Surrogate-model predictions

- In0.5Ga0.5As, with In and Ga in alternate (001) planes (the real alloy is mostly random), Ge on the In site next to a Be_i interstitial: surrogate HSE06 (remark: shallow levels aren't counted) +3/+1 level relative to the VBM 0.32 eV
- theta-Al2O3, Br on O's site next to N on O's site: ML-estimated HSE06 (remark: shallow levels aren't counted) ε(+3/+2) referenced to the valence band edge 0.03 eV